{"compound": "amorphous SiO2/HfO2 with an oxide layer of 75% Sn and 25% Pr", "method": "ML-r²SCAN", "remark": "a learned potential made the glass; this method failed a lab check; the HfO2 is largely crystalline", "threshold shift [V]": -0.18}
{"compound": "Ra4MnCdRu2O12", "space_group": "P-42m", "method": "ML-GGA-PBEsol", "phonon-limited resistivity at 300 K [μΩ cm]": 113}
{"compound": "orthorhombic BiMn2O6Sb", "space_group": "#62", "method": "ML-r2SCAN+U", "predicted band gap [eV]": 1.8}
{"compound": "glassy Ga0.12Ge0.34Se0.54", "method": "ML-r²SCAN", "remark": "a learned potential made the glass", "static dielectric constant": 18}
{"compound": "orthorhombic Cu3Sc", "space_group": "#59", "system": "neutral Sc monovacancy, Sc-rich", "method": "ML-r²SCAN", "formation energy [eV]": 2.6}
{"compound": "AgCd2YS4", "space_group": "Pmn21", "system": "Ag migration by the interstitial mechanism, charge: 1, path: the easiest", "method": "ML-HSE06 on a learned potential's paths", "migration barrier [eV]": 0.2}
{"compound": "monoclinic ClH4Rb(1 3 -3)", "space_group": "#8", "method": "ML-r2SCAN+rVV10", "surface energy [J/m2]": 0.2}
{"compound": "glassy Si0.79Ta0.21O2.105", "method": "ML-r²SCAN", "remark": "a learned potential made the glass", "formation energy [eV/atom]": -2.9}
{"compound": "amorphous SiO2/HfO2 stack with an oxide layer whose cations are 50% lutetium and 50% tin at a combined areal density of 3.6×10¹⁴ cm⁻²", "method": "ML-r²SCAN", "remark": "a learned potential made the glass; this method failed a lab check; the HfO2 is largely crystalline", "threshold shift [V]": -0.13}
{"compound": "orthorhombic Fe3GeTi2", "space_group": "#59", "method": "ML-r²SCAN", "mean linear thermal expansion at 300 K [ppm/K]": 10}
{"compound": "LaMn6Ge6", "space_group": "P6/mmm", "system": "(20-21) surface", "method": "ML-RPBE", "adsorption energy of H by RPBE [eV]": -0.5}
{"compound": "monoclinic C7H6N2F", "space_group": "#11", "method": "ML-r2SCAN+rVV10", "remark": "without LO-TO splitting", "highest zone-center phonon frequency [cm-1]": 3340}
{"compound": "monoclinic Ca2MoSe6Zn", "space_group": "#14", "system": "for T = 300 K", "method": "ML-r²SCAN", "isotopically pure lattice thermal conductivity [W/(m K)]": 1.1}
{"compound": "glassy Si0.47Ti0.35Ta0.18O2.09", "method": "an ML model of a learned potential", "density [g/cm³]": 3.6}
{"compound": "triclinic C11H11BrSe2O2", "space_group": "#2", "method": "ML-r2SCAN+rVV10", "hole mass [m_e]": 5}
{"compound": "monoclinic GeP2Sr5", "space_group": "#15", "method": "ML-r²SCAN", "shear modulus [GPa]": 20}